Task: estimate the ML-HSE06 hybrid DFT result for In vacancy in Ag2In2Se3S (space group C2) (remark: further charges may be stable).
Answer: transition level above valence band (+1/0) 0.37 eV

Task: estimate the ML-HSE06 hybrid DFT result for a silicon-for-selenium substitution (Si_Se) in K2SeS4 (space group C2/c) (remark: further charges may be stable).
Answer: transition level above valence band (+1/0) 0.52 eV

Q: What does ML-HSE06 hybrid DFT give for interstitial H in Sr2Sb2O7 (space group Imma) (remark: further charges may be stable)?
A: The transition level above valence band (+1/0) is 3.26 eV.

Task: estimate the ML-DD-RSH-CAM result for a sulfur-for-antimony substitution (S_Sb) in Ba3SbN (space group P63/mmc) (remark: further charges may be stable).
Answer: transition level above valence band (+1/0) 1.35 eV

Task: estimate the ML-r2SCAN with HSE06 band edges result for Mg on Cu's site in Cu2CdSnS4 (space group I-42m) (remark: further charges may be stable).
Answer: transition level above valence band (+1/0) 1.07 eV

Q: What does ML-r2SCAN with HSE06 band edges give for a tantalum-for-polonium substitution (Ta_Po) in polonium dioxide (space group Fm-3m) (remark: further charges may be stable)?
A: The transition level above valence band (+1/0) is 2.58 eV.

Q: What does ML-HSE06 hybrid DFT give for a sulfur-for-oxygen substitution (S_O) in Sn7GeO16 (space group Immm) (remark: further charges may be stable)?
A: The transition level above valence band (+1/0) is 1.04 eV.

Task: estimate the ML-r2SCAN with HSE06 band edges result for a missing oxygen atom (v_O) in Ba2Y2O5 (space group P21/m) (remark: further charges may be stable).
Answer: transition level above valence band (+1/0) 3.80 eV

Q: What does ML-r2SCAN with HSE06 band edges give for Cl on O's site in MgZn3O4 (space group Pmn21) (remark: further charges may be stable)?
A: The transition level above valence band (+1/0) is 3.18 eV.

Task: estimate the ML-r2SCAN+rVV10 with HSE06 band edges result for a fluorine-for-sulfur substitution (F_S) in AuSbS4 (space group P-1) (remark: further charges may be stable).
Answer: transition level above valence band (+1/0) 0.52 eV

Task: estimate the ML-DD-RSH-CAM result for a nitrogen-for-sulfur substitution (N_S) in Ba3Bi21Sb7Se2S43 (space group R-3m) (remark: further charges may be stable).
Answer: transition level above valence band (+1/0) 0.18 eV

Task: estimate the ML-HSE06 hybrid DFT result for a missing hydrogen atom (v_H) in W(ClO3)2·H2O (space group C2/c) (remark: further charges may be stable).
Answer: transition level above valence band (+1/0) 1.42 eV

Q: What does ML-HSE06 hybrid DFT give for interstitial Cu in La2TeO6 (space group P321) (remark: further charges may be stable)?
A: The transition level above valence band (+1/0) is 3.97 eV.

Task: estimate the ML-HSE06 hybrid DFT result for an interstitial hydrogen atom (H_i) in tetragonal copper(I) sulfide (remark: further charges may be stable).
Answer: transition level above valence band (+1/0) 0.62 eV

Q: What does ML-r2SCAN with HSE06 band edges give for an aluminum-for-magnesium substitution (Al_Mg) in Mg2Si2As3P (space group C2) (remark: further charges may be stable)?
A: The transition level above valence band (+1/0) is 1.80 eV.

Q: What does ML-r2SCAN+rVV10 with HSE06 band edges give for N on S's site in As2S3 (space group P-1) (remark: further charges may be stable)?
A: The transition level above valence band (+1/0) is 0.47 eV.

Task: estimate the ML-DD-RSH-CAM result for a missing arsenic atom (v_As) in BaCa2As2 (space group P-3m1) (remark: further charges may be stable).
Answer: transition level above valence band (+1/0) 2.28 eV

Task: estimate the ML-r2SCAN with HSE06 band edges result for F on O's site in Ba(OH)Br (space group Pnma) (remark: further charges may be stable).
Answer: transition level above valence band (+1/0) 3.75 eV

Q: What does ML-r2SCAN with HSE06 band edges give for Se on P's site in CdP2 (space group Pna21) (remark: further charges may be stable)?
A: The transition level above valence band (+1/0) is 1.48 eV.

Q: What does ML-DD-RSH-CAM give for a bromine-for-selenium substitution (Br_Se) in hafnium diselenide (space group P-3m1) (remark: further charges may be stable)?
A: The transition level above valence band (+1/0) is 1.22 eV.

Q: What does ML-r2SCAN+rVV10 with HSE06 band edges give for a missing aluminum atom (v_Al) in Na2InAlS4 (space group I-4) (remark: further charges may be stable)?
A: The transition level above valence band (+1/0) is 1.59 eV.

Q: What does ML-HSE06 hybrid DFT give for a nitrogen-for-oxygen substitution (N_O) in double perovskite lanthanum magnesium titanate (remark: further charges may be stable)?
A: The transition level above valence band (+1/0) is 1.67 eV.

Q: What does ML-DD-RSH-CAM give for a zinc-for-selenium substitution (Zn_Se) in tin selenide (space group Pnma) (remark: further charges may be stable)?
A: The transition level above valence band (+1/0) is 0.52 eV.

Task: estimate the ML-r2SCAN+rVV10 with HSE06 band edges result for the cadmium self-interstitial (Cd_i) in ZnCd6TeSe2S4 (space group P3m1) (remark: further charges may be stable).
Answer: transition level above valence band (+1/0) 1.07 eV

Q: What does ML-r2SCAN+rVV10 with HSE06 band edges give for an indium-for-cadmium substitution (In_Cd) in Cd4ZnTe5 (space group R3m) (remark: further charges may be stable)?
A: The transition level above valence band (+1/0) is 1.57 eV.

Task: estimate the ML-HSE06 hybrid DFT result for a strontium antisite on the barium site (Sr_Ba) in BaSr2Ge4Se (space group I4/mcm) (remark: further charges may be stable).
Answer: transition level above valence band (+1/0) 0.01 eV

Q: What does ML-HSE06 hybrid DFT give for a palladium antisite on the tellurium site (Pd_Te) in CaPdTeO6 (space group P312) (remark: further charges may be stable)?
A: The transition level above valence band (+1/0) is 0.52 eV.

Task: estimate the ML-r2SCAN with HSE06 band edges result for a germanium antisite on the strontium site (Ge_Sr) in SrGeTe3 (space group P21/c) (remark: further charges may be stable).
Answer: transition level above valence band (+1/0) 0.01 eV

Q: What does ML-HSE06 hybrid DFT give for an indium-for-cadmium substitution (In_Cd) in CdAl2Te4 (space group I-4) (remark: further charges may be stable)?
A: The transition level above valence band (+1/0) is 1.93 eV.

Task: estimate the ML-HSE06 hybrid DFT result for the oxygen self-interstitial (O_i) in Y4TiO8 (space group C2/m) (remark: further charges may be stable).
Answer: transition level above valence band (+1/0) 0.98 eV

Q: What does ML-DD-RSH-CAM give for O vacancy in Sr2MgSi2O7 (space group C2/c) (remark: further charges may be stable)?
A: The transition level above valence band (+1/0) is 4.64 eV.

Task: estimate the ML-HSE06 hybrid DFT result for the potassium self-interstitial (K_i) in RbKBiNbO6 (space group Pc) (remark: further charges may be stable).
Answer: transition level above valence band (+1/0) 2.16 eV